These calculated values have been blurred a little, so none is exact

## alpha-quartz SiO2, complex of a P dopant on a Si site and a B dopant on a Si site (P(Si)–B(Si))
approximate HSE06 results
pair binding energy (Fermi level at the valence band maximum, positive if bound): -0.19 eV